Calculated results with some random noise added

Task: estimate the approximate HSE06 result for La occupying one Al site directly beside one Si atom in place of a host Al atom in α-Al2O3.
Answer: E(+2/+1) − E_VBM 0.18 eV

Q: What does approximate HSE06 give for the Sc_Al-Si_Al complex in wurtzite AlN (P63mc)?
A: The thermodynamic +1/0 level above the valence band is 4.88 eV.